Estimates, from a fitted model

# ML-estimated heat of formation [eV atom⁻¹]; ML-estimated Young's modulus [GPa]
Rb3CdCl5 -2.0, 21.0
RbSnBr3 -1.3, 20.2
NdAgSn (P63mc) -0.63, 97
Zr3Be3H4C2N10 -0.8, 111
Ca9In2C4Cl8 -1.6, 58
NdAs3O9 -2.0, 105
Li16.42Si3.96Ga0.04 -0.24, 48.9
ZrSc2GeI6O22 -1.4, 65